Estimates, from a fitted model

Columns: ML-estimated volume per atom [Å³]; ML-estimated ΔH_f [eV/at.]; ML-estimated thermal conductivity λ [W/(m K)]; ML-estimated polycrystalline bulk modulus [gigapascals]; ML-estimated melting point T_m [K]
Li2MoSe6H4 = 21.0 -0.44 1.4 12.3 557
ScNiF5 = 13.28 -3.35 4.2 69 1433
RbCrBrO3 = 21.4 -1.76 1.3 15.7 672
LiNdSe2O6 = 14.26 -1.99 1.5 52 1090
LuSn3 = 24.9 -0.46 28 60 1097
Cs2Si3CdSe8 = 30.5 -0.91 0.57 18.4 974
InFe(WO4)2 [C2/c] = 11.76 -2.05 2.9 151 1427
LiAg3(PtO3)2 = 12.66 -0.64 2.7 106 1156
Li2Ba2Si6O15 = 13.50 -3.19 1.8 68 1552
Rb2Sn3OF12 = 15.36 -2.73 1.6 43.4 988
Rb2Na3C2Se5N2 = 26.2 -0.64 0.8 15.4 667
H5O6INBr = 12.18 -0.44 0.9 16.5 375
BaMg = 41.3 -0.09 16 15.9 909
BaCuAs2 = 24.1 -0.71 4.4 57 1272
Ba2Al4Se13 = 27.6 -1.11 0.73 24.4 1133
C0.2ClCrGe0.8H6N3O3 = 10.91 -0.85 1.9 28.2 713
Nd2CuTe2Mo2O14 = 14.51 -2.14 1.5 63 1287
Fe2.97Zn0.03Ni5 = 11.40 -0.09 110 178 1635
YMo6S8 = 17.98 -0.99 2.3 101 1666
Eu5F2Br9 = 27.7 -2.72 1.0 33.9 1047
Cd2Si2Sb3P = 27.0 -0.08 2.8 62 916
K9Mg2Sb5Zn = 38.1 -0.56 0.9 17.5 960
HfH5C7Cl5O [P-1] = 15.93 -0.58 1.8 10.2 562
Ag2Mg2C6S6N6Te3 = 22.8 0.02 1.4 15.5 658
GdIn2Br = 27.3 -0.96 15 47.6 1202
ZnP = 17.48 -0.30 3.1 80 1174
Sc9Al4 = 21.4 -0.43 9 74 1616
Na3NdFe2O6 = 12.54 -2.21 3.2 104 1530
RbAl3HIF16 = 13.13 -3.01 1.3 21.6 665
CsSmMnO3 = 17.96 -2.65 1.5 69 1639
Ba5Co5O14 = 13.53 -2.05 1.9 100 1574
SrBeI2Br2 = 33.9 -1.59 0.62 18.5 763